Output of a DFT surrogate for possibly hypothetical materials (not simulated directly).

Formula; Space group; System; Functional; Remark; Result
KNpInCu3N4; P-1; -; ML-DFT (r2SCAN); -; effective mass of electrons 2.2 mₑ
BaHfSnO5; Cm; (010) surface; ML-DFT (r2SCAN); -; surface formation energy 1.3 J m-2
amorphous Sn10Ge36Te25Se29; -; -; ML-r²SCAN+rVV10; a learned potential made the glass; elastic modulus (E) 27 GPa
Sn2Ni9Sb; P4/mmm; -; ML-DFT (PBEsol); -; modulus of elasticity in shear 86 GPa
amorphous Ge44Si38Se18; -; -; ML-r²SCAN with HSE06's shift; "a learned potential made the glass; this method failed a lab check"; estimated optical band gap (Tauc) 0.9 eV
Ti2ZnCdGa2O9; P2_1/c; -; ML-hybrid DFT (HSE06); -; ion-clamped dielectric constant 4.4
amorphous Y57Nb32B11 oxynitride with 27% N; -; -; ML-r²SCAN+rVV10; a learned potential made the glass; ΔE_form -2.9 eV atom⁻¹
Cu7Zr2; C2/m; -; ML-DFT (r2SCAN); -; modulus of elasticity in shear 54 GPa
ScYSrC2N5; P-1; -; ML-DFT (r2SCAN); -; static k value 15
AlAs0.625P0.375/Al0.75Ga0.25As0.875Sb0.125 on InP(001); -; -; ML-HSE06 + SOC; this method failed a lab check; barrier height for electrons going from the first layer to the second layer 0.3 eV
amorphous Ge63Te37; -; -; ML-r²SCAN+rVV10; a learned potential made the glass; density 5.5 g/cm3
Pb5Ga6Sr5O18; P2_1; Pb-on-O antisite; ML-hybrid DFT (HSE06); further charges may be stable; (+1/0) CTL above the VBM 2.0 eV